Estimated by a model fitted to DFT

When Li on Zr's site next to S on O's site in monoclinic ZrO2 in P21/c is calculated with ML-estimated hybrid DFT (HSE06), the pair binding energy (Li(Zr)^{-3} + S(O)^{0} -> (Li(Zr)–S(O))^{-3}, positive = bound) is 0.99 eV.
We ran estimated DFT (r2SCAN) on As migration by the interstitial mechanism in Al2O3 in C2/m (θ-phase, charge +3) and found that its migration barrier is 1.12 eV.
When S on P's site next to interstitial Cu in zinc-blende InP in F-43m is calculated with ML-estimated hybrid DFT (HSE06), the pair binding energy (S(P)^{+1} + Cu(i)^{+1} -> (S(P)–Cu(i))^{+2}, positive = bound) is -0.37 eV.
When Lu on Hf's site next to Sn on Hf's site in monoclinic HfO2 in P21/c is calculated with ML-predicted hybrid DFT (HSE06), the pair binding energy (Lu(Hf)^{-1} + Sn(Hf)^{-2} -> (Lu(Hf)–Sn(Hf))^{-3}, positive = bound) is -0.32 eV.
We ran estimated hybrid DFT (HSE06) on the N-P pair (N(Si)–P(Ge)) in zinc-blende Si0.5Ge0.5 (chemically ordered alloy) and found that its pair binding energy (N(Si)^{-1} + P(Ge)^{+1} -> (N(Si)–P(Ge))^{0}, positive = bound) is 1.18 eV.
When the Ge-Sr pair (Ge(Sn)–Sr(Sn)) in rutile SnO2 is calculated with ML-predicted hybrid DFT (HSE06) (remark: shallow levels aren't counted), the acceptor level (−1/0) above E_v is 0.99 eV.
We ran surrogate DFT (r2SCAN) on migration of the H interstitial in Ga1 N1 (q = -1) and found that its migration barrier is 1.34 eV.
When the N-Sr pair (N(O)–Sr(In)) in bixbyite In2O3 is calculated with ML-hybrid DFT (HSE06) (remark: shallow levels aren't counted), the triple donor level (+2/+3) above E_v is 1.26 eV.
We ran ML-predicted DFT (r2SCAN) on vanadium migration by the interstitial mechanism in Y2O3 in Ia-3 (bixbyite, charge +3) and found that its migration barrier is 1.87 eV.
We ran surrogate hybrid DFT (HSE06) on the H-Ni pair (H(i)–Ni(i)) in Al1 N1 and found that its pair binding energy (H(i)^{+1} + Ni(i)^{+1} -> (H(i)–Ni(i))^{+2}, positive = bound) is -0.48 eV.
We ran estimated DFT (r2SCAN) on migration of the As interstitial in 3C-SiC (q = -1) and found that its migration barrier is 1.83 eV.
We ran surrogate hybrid DFT (HSE06) on the Sb-Fe pair (Sb(B)–Fe(i)) in B1 N1 in F-43m and found that its pair binding energy (Sb(B)^{0} + Fe(i)^{-1} -> (Sb(B)–Fe(i))^{-1}, positive = bound) is 2.02 eV.
We ran surrogate hybrid DFT (HSE06) on the Se-H pair (Se(O)–H(i)) in rutile GeO2 and found that its pair binding energy (E_F = E_v + E_g/2, positive = bound) is 0.13 eV.
We ran ML-predicted hybrid DFT (HSE06) on the In-Cl pair (In(Ga)–Cl(i)) in Ga1 P1 and found that its pair binding energy (In(Ga)^{0} + Cl(i)^{0} -> (In(Ga)–Cl(i))^{0}, positive = bound) is 0.13 eV.
When the Ag-O pair (Ag(Si)–O(N)) in beta-Si3N4 in P6_3/m is calculated with ML-hybrid DFT (HSE06), the pair binding energy (Ag(Si)^{-1} + O(N)^{+1} -> (Ag(Si)–O(N))^{0}, positive = bound) is 1.99 eV.
We ran ML-hybrid DFT (HSE06) on the La-Nb pair (La(Hf)–Nb(Si)) in Hf1 O4 Si1 in I4_1/amd and found that its pair binding energy (neutral defects, positive = bound) is 4.58 eV.
We ran ML-hybrid DFT (HSE06) on F replacing O complexed with a vanadium interstitial defect in anatase TiO2 and found that its pair binding energy (F(O)^{+1} + vanadium(i)^{+1} -> (F(O)–vanadium(i))^{+2}, positive = bound) is -0.11 eV.
When Sn on Ge's site next to Zn on Ge's site in diamond-cubic Ge in Fd-3m is calculated with ML-predicted hybrid DFT (HSE06), the pair binding energy (Sn(Ge)^{0} + Zn(Ge)^{-2} + h⁺ -> (Sn(Ge)–Zn(Ge))^{-1}, positive = bound) is 0.1 eV.
We ran ML-estimated hybrid DFT (HSE06) on the Sc-Sn pair (Sc(Zn)–Sn(Zn)) in O1 Zn1 (remark: shallow levels aren't counted) and found that its triple donor level (+2/+3) above E_v is 1.92 eV.
We ran surrogate hybrid DFT (HSE06) on the F-N pair (F(i)–N(i)) in β-Ga2O3 in C2/m (remark: shallow levels aren't counted) and found that its double acceptor level (−2/−1) above E_v is 3.1 eV.
We ran ML-hybrid DFT (HSE06) on the F-Cu pair (F(O)–Cu(i)) in cubic Sc2O3 (remark: shallow levels aren't counted) and found that its transition level (−2/0) above E_v is 5.31 eV.
We ran ML-predicted hybrid DFT (HSE06) on the B-Co pair (B(Ti)–Co(i)) in antiferrodistortive SrTiO3 (remark: shallow levels aren't counted) and found that its double donor level (+1/+2) above E_v is 1.15 eV.
When the Be-vacancy pair (Be(Mo)–V(S)) in 2H-MoS2 is calculated with ML-estimated hybrid DFT (HSE06) (remark: shallow levels aren't counted), the acceptor level (−1/0) above E_v is 0.57 eV.
We ran ML-estimated hybrid DFT (HSE06) on the C-Se pair (C(W)–Se(S)) in 2H-WS2 in P6_3/mmc (remark: shallow levels aren't counted) and found that its double acceptor level (−2/−1) above E_v is 1.07 eV.
When B on W's site next to Re on W's site in 2H-WSe2 in P63/mmc is calculated with ML-hybrid DFT (HSE06), the pair binding energy (B(W)^{-2} + Re(W)^{0} -> (B(W)–Re(W))^{-2}, positive = bound) is 0.97 eV.
We ran ML-DFT (r2SCAN) on migration of the Al interstitial in Te1 Zn1 (q = 0) and found that its migration barrier is 1.02 eV.
We ran surrogate hybrid DFT (HSE06) on migration of the Fe interstitial in ordered ferroelectric Hf0.5Zr0.5O2 (q = +3) and found that its migration barrier is 2.58 eV.
We ran surrogate hybrid DFT (HSE06) on the Br-Li pair (Br(O)–Li(i)) in Mg1 O1 and found that its pair binding energy (Br(O)^{+1} + Li(i)^{+1} -> (Br(O)–Li(i))^{+2}, positive = bound) is -0.26 eV.
When Mn on Ga's site next to Sn on Ga's site in zinc-blende GaAs in F-43m is calculated with estimated hybrid DFT (HSE06), the pair binding energy (neutral defects, positive = bound) is 1.32 eV.
When the Mo-Ta pair (Mo(Sn)–Ta(Sn)) in alpha-SnO is calculated with surrogate hybrid DFT (HSE06), the pair binding energy (Mo(Sn)^{+1} + Ta(Sn)^{+1} -> (Mo(Sn)–Ta(Sn))^{+2}, positive = bound) is -0.14 eV.
When the As-C pair (As(Cu)–C(i)) in Cu2 O1 in Pn-3m is calculated with ML-estimated hybrid DFT (HSE06), the pair binding energy (As(Cu)^{+1} + C(i)^{+1} -> (As(Cu)–C(i))^{+2}, positive = bound) is 0.85 eV.
We ran ML-hybrid DFT (HSE06) on the P-Co pair (P(Al)–Co(i)) in Al1 As1 and found that its pair binding energy (neutral defects, positive = bound) is 0.7 eV.